{"compound": "RhTi2VO6(10-17)", "space_group": "R3", "method": "ML-r2SCAN", "surface energy σ [J m-2]": 1.38}
{"compound": "Ba2Si(111)", "space_group": "Fm-3m", "method": "ML-r²SCAN+rVV10", "surface energy σ [J m-2]": 0.42}
{"compound": "Ag3TeSe(01-12)", "space_group": "R32", "method": "ML-r²SCAN+D4", "surface energy σ [J m-2]": 0.34}
{"compound": "Sc6Co5Ru(012)", "space_group": "Immm", "method": "ML-PBEsol", "surface energy σ [J m-2]": 2.17}
{"compound": "BaRu2Zn2", "space_group": "Fddd", "system": "(111) surface", "method": "ML-r2SCAN", "surface energy σ [J m-2]": 0.83}
{"compound": "YCoAl", "space_group": "Amm2", "system": "(010) surface", "method": "ML-r2SCAN", "surface energy σ [J m-2]": 1.49}
{"compound": "Li3Zn4B(102)", "space_group": "P4/mmm", "method": "ML-r2SCAN", "surface energy σ [J m-2]": 0.84}
{"compound": "Cu2ZnGa2S5(20-1)", "space_group": "Cm", "method": "ML-r²SCAN+rVV10", "surface energy σ [J m-2]": 0.73}
{"compound": "PbPt5Si(111)", "space_group": "P4/mmm", "method": "ML-r2SCAN", "surface energy σ [J m-2]": 1.41}
{"compound": "Th2Au3Sb4Si2(041)", "space_group": "Cmmm", "method": "ML-r2SCAN", "surface energy σ [J m-2]": 0.76}
{"compound": "Y3Rh4(41-50)", "space_group": "R-3", "method": "ML-PBEsol", "surface energy σ [J m-2]": 1.63}
{"compound": "CaAg3Zn(112)", "space_group": "I4mm", "method": "ML-r2SCAN", "surface energy σ [J m-2]": 0.79}